{"compound": "Zn8Ga15BO32", "space_group": "#166", "system": "evaluated at temperature T = 300 K", "method": "ML-DFT-r2SCAN", "κ_L at 100 nm grain size [W/(m·K)]": 5.9}
{"compound": "Mg3Mo2O9", "space_group": "#2", "system": "evaluated at temperature T = 300 K", "method": "ML-DFT-r2SCAN", "κ_L at 100 nm grain size [W/(m·K)]": 1.50}
{"compound": "Ra2MnTeO6", "space_group": "Fm-3m", "system": "at 300 K", "method": "ML-r2SCAN+U", "κ_L at 100 nm grain size [W/(m·K)]": 3.57}
{"compound": "Si3B2Mo3W2O24", "space_group": "#15", "system": "evaluated at temperature T = 300 K", "method": "ML-DFT-r2SCAN", "κ_L at 100 nm grain size [W/(m·K)]": 1.51}
{"compound": "Ba5Te4O", "space_group": "#139", "system": "evaluated at temperature T = 300 K", "method": "ML-r2SCAN+rVV10", "κ_L at 100 nm grain size [W/(m·K)]": 1.39}
{"compound": "LiPdRhO4", "space_group": "#74", "system": "evaluated at temperature T = 300 K", "method": "ML-DFT-r2SCAN", "κ_L at 100 nm grain size [W/(m·K)]": 13.1}
{"compound": "Y(CSe2)F", "space_group": "#11", "system": "evaluated at temperature T = 300 K", "method": "ML-DFT-r2SCAN", "κ_L at 100 nm grain size [W/(m·K)]": 1.59}
{"compound": "Na2Cd(MoO3)2", "space_group": "R-3m", "system": "at 300 K", "method": "ML-DFT-r2SCAN", "κ_L at 100 nm grain size [W/(m·K)]": 4.6}
{"compound": "KLuP2O7", "space_group": "P21/c", "system": "at 300 K", "method": "ML-DFT-r2SCAN", "κ_L at 100 nm grain size [W/(m·K)]": 0.71}
{"compound": "AuAlS2", "space_group": "#67", "system": "evaluated at temperature T = 300 K", "method": "ML-r2SCAN+rVV10", "κ_L at 100 nm grain size [W/(m·K)]": 3.98}
{"compound": "CuPt2Se4", "space_group": "#10", "system": "evaluated at temperature T = 300 K", "method": "ML-DFT-r2SCAN", "κ_L at 100 nm grain size [W/(m·K)]": 3.38}
{"compound": "K2Pa(PO4)2", "space_group": "#147", "system": "evaluated at temperature T = 300 K", "method": "ML-DFT-r2SCAN", "κ_L at 100 nm grain size [W/(m·K)]": 1.00}